Machine-learning estimates, not calculations

Aem2 Ta3S2(010) deposited on Fd-3m ZrW2(100)
functional: ML-r²SCAN+rVV10
interfacial work of separation: 2.3 J m-2

Fm-3m Al(110) deposited on R-3c GaF3(10-14)
functional: ML-r²SCAN+rVV10
remark: this method failed a lab check: work of separation
interfacial work of separation: 1.7 J m-2

P6_3/mmc NbSe2(0001) deposited on Fm-3m YB12(111)
functional: ML-r²SCAN+rVV10
interfacial work of separation: 1.1 J m-2

Pm-3m LiTl(110) deposited on P6_3/mmc MoTe2(0001)
functional: ML-r²SCAN+rVV10
remark: this method failed a lab check: work of separation
interfacial work of separation: 0.5 J m-2

F-43m ZnSe(110) deposited on Pnma Sb2Se3(101)
functional: ML-r²SCAN+rVV10
interfacial work of separation: 0.3 J m-2

Fm-3m LiBr(110) deposited on P2_1/c NdPO4(001)
functional: ML-r²SCAN+rVV10
interfacial work of separation: 0.6 J m-2

P-3m1 HfS2(0001) deposited on P3_121 AlPO4(0001)
functional: ML-r²SCAN+rVV10
interfacial work of separation: 0.2 J m-2

Pm-3m Sc3InN(110) deposited on F-43m GaN(110)
functional: ML-r²SCAN+rVV10
remark: this method failed a lab check: work of separation
interfacial work of separation: 2.7 J m-2

I4/mmm ZrH2(101) on I4/mmm Rb2HgO2(001)
functional: ML-r²SCAN+rVV10
remark: this method failed a lab check: work of separation
interfacial work of separation: 0.2 J m-2

P6_3mc MoN(10-11) deposited on Pnnm OsP2(010)
functional: ML-r²SCAN+rVV10
remark: this method failed a lab check: work of separation
interfacial work of separation: 2.9 J m-2

Pm-3m Ti3AlN(110) on P-62m SrP(10-10)
functional: ML-r²SCAN+rVV10
remark: this method failed a lab check: work of separation
interfacial work of separation: 2.4 J m-2

C2/m BaBiO3(111) on R-3m RbTbSe2(10-14)
functional: ML-r²SCAN+rVV10
interfacial work of separation: 0.9 J m-2

Pm-3m SrHg(111) deposited on P6_3/mmc Os(0001)
functional: ML-r²SCAN+rVV10
interfacial work of separation: 2.5 J m-2

P4/mmm MnAl(001) deposited on P4/mbm YB4(001)
functional: ML-r²SCAN+rVV10
interfacial work of separation: 4.2 J m-2

Pm-3m NbRh3(110) deposited on Pm-3m SrMg(100)
functional: ML-r²SCAN+rVV10
interfacial work of separation: 3.3 J m-2

Fm-3m Pd(111) on I41/a ZrGeO4(103)
functional: ML-r²SCAN+rVV10
remark: this method failed a lab check: work of separation
interfacial work of separation: 1.4 J m-2

P6_3/mmc V2AlC(0001) deposited on Pm-3m YPt3(111)
functional: ML-r²SCAN+rVV10
interfacial work of separation: 5 J m-2

Cmcm CaTi2O4(001) on I41/amd YPO4(110)
functional: ML-r²SCAN+rVV10
remark: this method failed a lab check: work of separation
interfacial work of separation: 1 J m-2

Pmmm KAuO2(011) deposited on F-43m BeS(111)B
functional: ML-r²SCAN+rVV10
interfacial work of separation: 1.3 J m-2

P4/mmm FePd(001) deposited on P-3m1 Co2AlSi2(01-11)
functional: ML-r²SCAN+rVV10
interfacial work of separation: 5.2 J m-2

Al(111) on ZrO2(100) (polar orthorhombic hafnia structure)
functional: ML-r²SCAN+rVV10
remark: this method failed a lab check: a work of adhesion's change between two substrates
interfacial work of separation: 1.3 J m-2

Ibam SiS2(100) deposited on I4_1/amd ScPO4(110)
functional: ML-r²SCAN+rVV10
interfacial work of separation: 0.2 J m-2

P-6m2 TaN(10-10) on I4/mcm Ta2B(001)
functional: ML-r²SCAN+rVV10
interfacial work of separation: 4.2 J m-2

Fd-3m NdPt2(110) deposited on Immm Sr2PdO3(001)
functional: ML-r²SCAN+rVV10
remark: this method failed a lab check: work of separation
interfacial work of separation: 1.5 J m-2